crystal & symmetry & theory & me* [m₀] \\
\hline
BaZnTeS & P3m1 & ML-r2SCAN+rVV10 & 0.246 \\
Sb2SBr4 & P1 & ML-r2SCAN+rVV10 & 0.94 \\
LaNdAs2Se3O3 & P-1 & ML-DFT (r2SCAN) & 0.56 \\
CsIn3Br8 & P-3m1 & ML-r2SCAN+rVV10 & 0.64 \\
MgSn2I6 & P-31m & ML-r2SCAN+U+rVV10 & 0.54 \\
Mg3In4Te9 & C2 & ML-HSE06 with spin-orbit coupling where it matters, over all directions & 0.228 \\
Sr8P5H & I-4 & ML-r2SCAN+rVV10 & 1.75 \\
C5H9DyN2O8 & C222_1 & ML-DFT (r2SCAN) & 6.9 \\
Fr3Sr2MgF9 & P-3m1 & ML-DFT (r2SCAN) & 0.42 \\
SrCa8N6 & C2/m & ML-DFT (r2SCAN) & 0.34 \\
CsRbAg4Br2Cl4 & P21/m & ML-r2SCAN+rVV10 & 0.42 \\
ZnSiAsP & Cc & ML-DFT (r2SCAN) & 0.37 \\
Zn6WO6(BO3)2 & Cmcm & ML-r2SCAN+rVV10 & 1.09 \\
CdCr2NpO6 & P-1 & ML-DFT (r2SCAN) & 6.7 \\
CdSe2 & Pa-3 & ML-DFT (r2SCAN) & 0.52 \\
CsNiV3O9 & Cmce & ML-DFT (r2SCAN) & 5.7 \\
Ba4Al4IrSe11O & C2/c & ML-DFT (r2SCAN) & 11.6 \\
RaMnAt2S & Fm-3m & ML-r2SCAN+rVV10 & 0.47 \\
ZnB2O4 & P2_1/c & ML-DFT (r2SCAN) & 0.53 \\
Rb2La2IrO7 & R-3c & ML-DFT (r2SCAN) & 7.3 \\
Cs2ZrSb2 & Ibam & ML-r2SCAN+rVV10 & 1.45 \\
Cs2MnSiSe4 & Cmc21 & ML-r2SCAN+U & 1.87 \\
InRuF6 & Fmmm & ML-r2SCAN+rVV10 & 13.2 \\
K2BeSe2 & Ibam & ML-r2SCAN+rVV10 & 0.30 \\